formula & space group & system & functional & solution enthalpy referenced to the pure solute element [eV] \\
\hline
fcc germanium & - & dilute Ti impurity & ML-r2SCAN meta-GGA & 0.30 \\
magnesium & P6$_{3}$/mmc & dilute Au impurity & ML-r2SCAN meta-GGA & -0.94 \\